Keep in mind that the ML-estimated transverse sound velocity of CsSn₀.₁Cu₀.₉C₂ is 1.51 km s⁻¹. Keep in mind that the ML-estimated energy gap of Cd₃.₉₉Zn₀.₀₁GeS₆Co₀.₀₀₅ is 2.68 electronvolts. Keep in mind that the ML-estimated Debye temperature of NaCrH3ClO3 is 354 K. Keep in mind that the ML-estimated bulk modulus of In₀.₁Pb₀.₉S is 41 gigapascals.